Neural-network predictions for materials that may not exist (not first-principles results).

We ran ML-r²SCAN+rVV10 on Fr2GeAs2 (Ibam, orthorhombic) and found that its energy spacing of the two uppermost valence bands is 0.48 eV.